Estimates for ideal, clean interfaces

1. tetragonal TiGa3(101) grown on cubic Si(100): ML-estimated r2SCAN+rVV10 (remark: this method failed a lab check: work of separation) interfacial work of separation 2.5 J/m²
2. hexagonal Ti2InN(10-10) grown on hexagonal Nb2AlC(10-10): ML-estimated r2SCAN+rVV10 interfacial work of separation 4.22 J/m²
3. Fm-3m HfB12(110) on Cmcm NaAlF4(010): ML-estimated r2SCAN+rVV10 (remark: this method failed a lab check: work of separation) interfacial work of separation 0.91 J/m²
4. Ti(0001) deposited on TaN(10−10) (tungsten carbide structure): ML-estimated r2SCAN+rVV10 (remark: this method has passed no lab check, and failed one on pairs that react) interfacial work of separation 4.51 J/m²
5. hexagonal YCu5(11-21) grown on tetragonal FeNi(100): ML-estimated r2SCAN+rVV10 interfacial work of separation 3.67 J/m²
6. α-Tl(10-10) grown on hexagonal Ru(0001): ML-estimated r2SCAN+rVV10 interfacial work of separation 2.31 J/m²
7. P63/mmc Hf(0001) on Fd-3m YRh2(111): ML-estimated r2SCAN+rVV10 interfacial work of separation 3.71 J/m²
8. Pnnm PtGe2(010) on I4/mmm Y2BiO2(103): ML-estimated r2SCAN+rVV10 interfacial work of separation 1.17 J/m²
9. FeB-type ZrGe(001) grown on orthorhombic WTe2(001): ML-estimated r2SCAN+rVV10 interfacial work of separation 0.75 J/m²
10. tetragonal Si3Ge(210) [diamond structure (310)] grown on zircon-type TaBO4(110): ML-estimated r2SCAN+rVV10 interfacial work of separation 1.42 J/m²
11. tetragonal Hf2Si(101) grown on tetragonal Dy2O2Te(103): ML-estimated r2SCAN+rVV10 (remark: this method failed a lab check: work of separation) interfacial work of separation 1.85 J/m²
12. Td-TaIrTe4(001) grown on cubic YB6(110): ML-estimated r2SCAN+rVV10 interfacial work of separation 0.79 J/m²
13. P63/mmc Ru(10-10) on Fm-3m NiSi2(111): ML-estimated r2SCAN+rVV10 interfacial work of separation 4.06 J/m²
14. orthorhombic V3B4(001) grown on monoclinic Zn2V2O7(111): ML-estimated r2SCAN+rVV10 (remark: this method failed a lab check: work of separation) interfacial work of separation 2.95 J/m²
15. fcc Cu(100) grown on pyroxene-type BiGaO3(100): ML-estimated r2SCAN+rVV10 (remark: this method failed a lab check: work of separation) interfacial work of separation 1.26 J/m²
16. face-centered cubic Ac(100) grown on hexagonal ScB2(0001): ML-estimated r2SCAN+rVV10 interfacial work of separation 3.79 J/m²